Neural-network predictions (not calculations).

compound & symmetry & system & theory & result \\
\hline
Mg6Cd2SeS7 & P3m1 & - & ML-r2SCAN+rVV10 & directionally averaged lattice thermal conductivity κl at 300 K for a monoisotopic composition (Peierls–Boltzmann equation, r2SCAN) 10.7 W m⁻¹ K⁻¹ \\
Al3O4F & Cc & at T = 300 K & ML-r²SCAN & isotopically pure κph 13.1 W m⁻¹ K⁻¹ \\